Estimates from a network trained on simulations for known or invented materials:

[ML-DFT-r2SCAN] Hf4ZnGa3 [Pmm2]: ε″ (interband, 0.75 eV) = 30.7
[ML-DFT-r2SCAN] CuAuZn4 [C2/m]: ε″ (interband, 0.75 eV) = 35.5
[ML-DFT-r2SCAN] ZrTiPt5Rh [P4/mmm]: ε″ (interband, 0.75 eV) = 31.7
[ML-r2SCAN+rVV10] Y4Sb2PTe [P2/m]: ε″ (interband, 0.75 eV) = 1.01
[ML-DFT-r2SCAN] CdGa7Sn4Bi4 [P1]: ε″ (interband, 0.75 eV) = 75
[ML-DFT-r2SCAN] W3Rh [Cmcm]: ε″ (interband, 0.75 eV) = 53
[ML-DFT-r2SCAN] Ca9La3Pd6Pt2 [Aem2]: ε″ (interband, 0.75 eV) = 45.1
[ML-DFT-r2SCAN] Sb5Ga [Cmmm]: ε″ (interband, 0.75 eV) = 90
[ML-DFT-r2SCAN] Ti6Al5Cu4Pd5 [R-3m]: ε″ (interband, 0.75 eV) = 45.4
[ML-DFT-r2SCAN] Y2PtSn4 [Amm2]: ε″ (interband, 0.75 eV) = 30.4
[ML-DFT-r2SCAN] Sr2PtZn3Ga4 [P-4m2]: ε″ (interband, 0.75 eV) = 41.9
[ML-DFT-r2SCAN] ScZrGa6 [P4/mmm]: ε″ (interband, 0.75 eV) = 43.3
[ML-DFT-r2SCAN] Sr2Ir3InSi4 [P-4m2]: ε″ (interband, 0.75 eV) = 51
[ML-DFT-r2SCAN] ordered Zr3CTe0.5Se1.5 [C2/m]: ε″ (interband, 0.75 eV) = 36.4
[ML-DFT-r2SCAN] Au4Al [P2_13]: ε″ (interband, 0.75 eV) = 76
[ML-DFT-r2SCAN] Hf4Zn8Cu3Ge [Fm-3m]: ε″ (interband, 0.75 eV) = 39.8
[ML-DFT-r2SCAN] HfScZn2 [F-43m]: ε″ (interband, 0.75 eV) = 13.3
[ML-DFT-r2SCAN] SrCu2GaAl [P4/nmm]: ε″ (interband, 0.75 eV) = 47.2
[ML-DFT-r2SCAN] Sr3PdCu3 [Imm2]: ε″ (interband, 0.75 eV) = 30.0
[ML-DFT-r2SCAN] V3Ge [P4/mmm]: ε″ (interband, 0.75 eV) = 50.0
[ML-DFT-r2SCAN] ScAl4 [I4/mmm]: ε″ (interband, 0.75 eV) = 49.8
[ML-DFT-r2SCAN] BaSr6Zn2 [C2/m]: ε″ (interband, 0.75 eV) = 38.0
[ML-DFT-r2SCAN] SmPdAs [P6_3mc]: ε″ (interband, 0.75 eV) = 3.01
[ML-DFT-r2SCAN] Ba2Ir3Zn [Fmmm]: ε″ (interband, 0.75 eV) = 20.7
[ML-DFT-r2SCAN] Al2V2ZnAsPd2 [R3m]: ε″ (interband, 0.75 eV) = 24.1
[ML-DFT-r2SCAN] AgAuAl [Pnma]: ε″ (interband, 0.75 eV) = 50.9
[ML-DFT-r2SCAN] Sm2Mg3Ru4Au5 [Fd-3m]: ε″ (interband, 0.75 eV) = 58
[ML-DFT-r2SCAN] IrBe2Al [F-43m]: ε″ (interband, 0.75 eV) = 12.9
[ML-DFT-r2SCAN] Y2Mn3Ge [Fmmm]: ε″ (interband, 0.75 eV) = 38.4
[ML-DFT-r2SCAN] SrCu2Ga [Fm-3m]: ε″ (interband, 0.75 eV) = 20.3
[ML-DFT-r2SCAN] W2Tc5Ge2 [Cm]: ε″ (interband, 0.75 eV) = 43.7
[ML-DFT-r2SCAN] Y2Ga3NiSn5Ge2 [I-4c2]: ε″ (interband, 0.75 eV) = 73